Machine-learning estimates, not calculations

When NbRu(101) (P4/mmm)/Li(110) (Im-3m) is calculated with ML-r²SCAN+rVV10, the work of interfacial separation is 2.15 J m-2. When Pt(111)/valentinite-structured Sb2O3(100) is calculated with ML-r²SCAN+rVV10 (remark: this method failed a lab check: a work of adhesion's change between two substrates), the work of separation (WoS) is 0.9 J m-2. We ran ML-r²SCAN+rVV10 on Ag(001)/Sr-terminated orthorhombic perovskite-structured SrZrO3(010) (remark: this method failed a lab check: a work of adhesion's change between two substrates) and found that its work of separation (WoS) is 0.8 J m-2. When Au(110) (Fm-3m)/Bi2Al4O9(100) (Pbam) is calculated with ML-r²SCAN+rVV10 (remark: this method failed a lab check: work of separation), the work of interfacial separation is 0.73 J m-2. We ran ML-r²SCAN+rVV10 on LaOBr(001) (P4/nmm)/AgTcO4(001) (I4_1/a) and found that its work of interfacial separation is 0.35 J m-2. We ran ML-r²SCAN+rVV10 on Fm-3m YH2(111) on R-3m PtTe(0001) and found that its work of interfacial separation is 1.12 J m-2. When InNbO4(010) (P2/c)/CsPbF3(110) (Pm-3m) is calculated with ML-r²SCAN+rVV10, the work of interfacial separation is 0.82 J m-2. We ran ML-r²SCAN+rVV10 on I4/mcm Hf2Si(101) on P-3m1 MgBr2(0001) (remark: this method failed a lab check: work of separation) and found that its work of interfacial separation is 0.43 J m-2. When Pd(110) (Fm-3m)/Nb3Se4(11-20) (P6_3/m) is calculated with ML-r²SCAN+rVV10, the work of interfacial separation is 1.83 J m-2. We ran ML-r²SCAN+rVV10 on P6/mmm YGa2(10-11) on Pm-3m VTc(111) and found that its work of interfacial separation is 3.41 J m-2. We ran ML-r²SCAN+rVV10 on Nb3Se4(11-20) (P6_3/m)/In(101) (I4/mmm) and found that its work of interfacial separation is 0.76 J m-2. When Au(111) (Fm-3m)/NbN(10-11) (P-6m2) is calculated with ML-r²SCAN+rVV10, the work of interfacial separation is 3.35 J m-2. When YB6(111) (Pm-3m)/SrHg(111) (Pm-3m) is calculated with ML-r²SCAN+rVV10, the work of interfacial separation is 1.52 J m-2. We ran ML-r²SCAN+rVV10 on Pnma InSbS3(001) on Cmc21 K2Se3(110) and found that its work of interfacial separation is 0.35 J m-2. When Na(111) (Im-3m)/GeTe(110) (Fm-3m) is calculated with ML-r²SCAN+rVV10 (remark: this method failed a lab check: work of separation), the work of interfacial separation is 0.92 J m-2. We ran ML-r²SCAN+rVV10 on Ga2AsP(112) (P-4m2) [zincblende (110)]/XeF4(10-2) (P2_1/c) and found that its work of interfacial separation is 1.92 J m-2. We ran ML-r²SCAN+rVV10 on MgO2H2(0001) (P-3m1)/GeTe(111) (Fm-3m) and found that its work of interfacial separation is 0.24 J m-2. When HgCdTe2(100) (P-4m2) [zincblende (110)]/NaF(100) (Fm-3m) is calculated with ML-r²SCAN+rVV10, the work of interfacial separation is 0.17 J m-2. When Fm-3m Cu(100) on Pnma Ni2Ge(101) is calculated with ML-r²SCAN+rVV10, the work of interfacial separation is 2.99 J m-2. When Sr3Ti2O7(001) (I4/mmm)/FeS2(100) (Pa-3) is calculated with ML-r²SCAN+rVV10, the work of interfacial separation is 0.75 J m-2. We ran ML-r²SCAN+rVV10 on TaB(111) (Cmcm)/YSi(111) (Cmcm) and found that its work of interfacial separation is 3.42 J m-2. We ran ML-r²SCAN+rVV10 on ZrIr3(100) (Pm-3m)/PtSn(10-11) (P6_3/mmc) and found that its work of interfacial separation is 3.66 J m-2. We ran ML-r²SCAN+rVV10 on BaPbO3(110) (Imma)/RbDyO2(0001) (R-3m) and found that its work of interfacial separation is 0.84 J m-2. When Ni3Sn4(20-1) (C2/m)/Ti(10-10) (P6_3/mmc) is calculated with ML-r²SCAN+rVV10, the work of interfacial separation is 3.52 J m-2.